Calculated results with some random noise added

We ran approximate HSE06 on Sc on Al's site next to Y on Al's site in wurtzite AlN [P63mc] and found that its association energy for neutral defects (isolated defects minus complex) is -0.39 eV.
When N on O's site next to a vacancy of O in Si2N2O [Cmc21] is calculated with approximate HSE06, the association energy for (N_O-V_O)^• formed from N_O^× + V_O^• (isolated defects minus complex) is 1.03 eV.
When Ge on Al's site next to interstitial O in α-Al2O3 [R-3c] is calculated with approximate HSE06, the association energy for (Ge_Al-O_i)′′′ formed from Ge_Al′ + O_i′′ (isolated defects minus complex) is -0.02 eV.
We ran approximate HSE06 on the P_Si–Ti_Si complex in β-silicon nitride (remark: some electrons of P_Si–Ti_Si(-3) may be the host's own) and found that its association energy for (P_Si-Ti_Si)′′′ formed from P_Si′′ + Ti_Si′ (isolated defects minus complex) is -0.28 eV.
When F on O's site next to Ti on Hf's site in HfZrO4 [Pc] (an ordered alloy) is calculated with approximate HSE06, the association energy for (F_O-Ti_Hf)^•• formed from F_O^• + Ti_Hf^• (isolated defects minus complex) is 0.03 eV.
When Sb on Si's site next to Se on Si's site in diamond cubic Si [Fd-3m] is calculated with approximate HSE06, the association energy for neutral defects (isolated defects minus complex) is 0.74 eV.
When the Cd_Ga–V_Ga complex in gallium(III) phosphide (GaP) is calculated with approximate HSE06 (remark: Cd_Ga–v_Ga can rearrange into a lower defect; v_Ga can rearrange into a lower defect), the association energy for (Cd_Ga-V_Ga)′′′′ formed from Cd_Ga′ + V_Ga′′′ (isolated defects minus complex) is -1.22 eV.
When the B_Si–H_i complex in 4H-silicon carbide is calculated with approximate HSE06, the association energy for (B_Si-H_i)^× formed from B_Si′ + H_i^• (isolated defects minus complex) is 2.02 eV.
When the Al_Hf–Ti_Hf complex in hafnium dioxide (HfO2) [Pca21] is calculated with approximate HSE06 (remark: Al_Hf–Ti_Hf(-8) may not be converged; some electrons of Al_Hf–Ti_Hf(-8) may be the host's own), the association energy for (Al_Hf-Ti_Hf)′′′′′′′′ formed from Al_Hf′ + Ti_Hf′′ + 5 e⁻ (isolated defects minus complex) is 0.9 eV.
We ran approximate HSE06 on the O_N–V_N complex in boron nitride (BN) [F-43m] (remark: O_N–v_N can rearrange into a lower defect; v_N can rearrange into a lower defect) and found that its association energy for neutral defects (isolated defects minus complex) is 3.83 eV.
When the F_O–Ge_Y complex in C-type yttrium(III) oxide is calculated with approximate HSE06, the association energy for (F_O-Ge_Y)′′ formed from F_O′ + Ge_Y′ (isolated defects minus complex) is 1.63 eV.
We ran approximate HSE06 on the P_Ge–O_i complex in zinc blende SiGe (chemically ordered alloy) and found that its association energy for n-type limit, E_F = E_c (isolated defects minus complex) is 0.53 eV.
We ran approximate HSE06 on the Re_Mo–Se_S complex in 2H-molybdenum(IV) sulfide [P63/mmc] (remark: the donor level of Re_Mo is probably too deep) and found that its association energy for (Re_Mo-Se_S)^× formed from Re_Mo^× + Se_S^× (isolated defects minus complex) is -0.17 eV.
We ran approximate HSE06 on the Cu_Zn–V_O complex in zinc(II) oxide (ZnO) and found that its association energy for neutral defects (isolated defects minus complex) is 0.24 eV.
We ran approximate HSE06 on the Ga_Sn–Ta_Sn complex in cassiterite (stannic oxide) and found that its association energy for p-type limit, E_F = E_v (isolated defects minus complex) is 0.07 eV.
We ran approximate HSE06 on the Cu_Ga–Si_Ga complex in gallium(III) arsenide (GaAs) and found that its association energy for E_F = E_v + E_g/2 (isolated defects minus complex) is 0.63 eV.
We ran approximate HSE06 on the C_P–Mg_In complex in indium(III) phosphide (InP) (remark: the host may rearrange around C_P–Mg_In(+2)) and found that its association energy for (C_P-Mg_In)^•• formed from C_P′ + Mg_In′ + 4 h⁺ (isolated defects minus complex) is 0.35 eV.
When the Ca_Ga–Li_i complex in gallium(III) nitride (GaN) is calculated with approximate HSE06, the association energy for (Ca_Ga-Li_i)^× formed from Ca_Ga′ + Li_i^• (isolated defects minus complex) is 0.74 eV.
We ran approximate HSE06 on the Al_Zn–F_i complex in IGZO (InGaZnO4) [P2/m] (chemically ordered alloy) (remark: F_i can rearrange into a lower defect) and found that its association energy for (Al_Zn-F_i)^× formed from Al_Zn^• + F_i′ (isolated defects minus complex) is 0.54 eV.
We ran approximate HSE06 on the Be_Ga–S_As complex in CuAu-I ordered GaInAs2 (chemically ordered alloy) and found that its association energy for (Be_Ga-S_As)^× formed from Be_Ga′ + S_As^• (isolated defects minus complex) is 0.64 eV.
When Si on Ge's site next to interstitial H in rutile GeO2 [P42/mnm] is calculated with approximate HSE06, the association energy for neutral defects (isolated defects minus complex) is 0.3 eV.
We ran approximate HSE06 on the V_O–V_O complex in hexagonal lanthanum(III) oxide [P-3m1] (remark: v_O–v_O(+4) may not be converged) and found that its association energy for Fermi level at the host's own trapped hole's level (isolated defects minus complex) is -0.82 eV.
When the Cl_O–V_O complex in m-zirconium oxide is calculated with approximate HSE06, the association energy for neutral defects (isolated defects minus complex) is 0.12 eV.
When the B_Be–V_Be complex in α-beryllia is calculated with approximate HSE06 (remark: some electrons of B_Be–v_Be(-5) may be the host's own; B_Be–v_Be(-5) may not be converged), the association energy for (B_Be-V_Be)′′′′′ formed from B_Be′′′ + V_Be′′ (isolated defects minus complex) is -2.28 eV.
When the O_i–O_i complex in bixbyite indium sesquioxide [Ia-3] is calculated with approximate HSE06, the association energy for E_F = E_v + E_g/2 (isolated defects minus complex) is 0.2 eV.
We ran approximate HSE06 on the P_Si–Ti_Hf complex in hafnium orthosilicate (HfSiO4) [I41/amd] and found that its association energy for (P_Si-Ti_Hf)′′′ formed from P_Si′ + Ti_Hf′′ (isolated defects minus complex) is -0.06 eV.
We ran approximate HSE06 on the Ga_Mg–N_O complex in magnesia (MgO) and found that its association energy for neutral defects (isolated defects minus complex) is 4.39 eV.
We ran approximate HSE06 on the Ti_Ga–Zn_Ga complex in beta-gallia [C2/m] and found that its association energy for neutral defects (isolated defects minus complex) is 3 eV.
When the Mg_Al–V_O complex in rhombohedral lanthanum aluminum oxide is calculated with approximate HSE06, the association energy for (Mg_Al-V_O)^• formed from Mg_Al′ + V_O^•• (isolated defects minus complex) is 0.73 eV.